Formula; Symmetry; Theory; Bulk modulus B0 [GPa]
Ag2Sn3(Ta2O7)2; P-1; ML-r2SCAN+U; 93
Tb2CuSi; P21/m, No. 11; ML-r²SCAN; 78
CoGaGe; P4/nmm, No. 129; ML-r²SCAN; 133
W8ReAl2Sb6; I4mm, No. 107; ML-r²SCAN; 124
Yb4OBr6; P63mc, No. 186; ML-r²SCAN; 36.0
Hf2Al2GaNi3Sb5; P2/m, No. 10; ML-r²SCAN; 101
KLi2Ba3Hg2Po2Te6; Cmm2, No. 35; ML-r2SCAN+rVV10; 30.4
YThSiAsO8; P212121; ML-r2SCAN+rVV10; 158